Estimates, from a fitted model

Each compound, then its ML-estimated band gap [eV]
SrGeS2O is 3.85
KInS1.92Te0.08 is 2.93
PbC3O4N4H6 is 4.06
Sn0.8Ge0.2Se2 is 1.64
K4Y9Cu3S17 is 2.13
AgLiZnSe2 (P-3m1) is 1.81
InAs0.84Sb0.16 is 0.24
CuIr0.3Cr0.7O2 is 2.63
Nb4Cr2CuPd2S16 is 0.62
Sn0.8In0.2O2 is 3.71
Cd12Ge17(Co4O29)2 is 2.74
ScCuSbS4 is 1.10
Zn0.05In0.95Te0.05As0.95 is 0.59
V0.23Sc0.69Sb0.92S4 (P42/mnm) is 1.44
Ca3Lu2H2Se5 (I4/mmm) is 2.13
LaLuSe3 is 1.53
K2HSeCl is 4.05
CuBSe4 is 1.49
Hg3Bi2(SF4)2 is 3.49
ErSeCl is 3.11
BiOBr0.46I0.54 is 1.83
Co(NOS)2 is 2.76
CdF0.06Cl1.94 is 5.90
O11SeSnSr2V2 is 2.90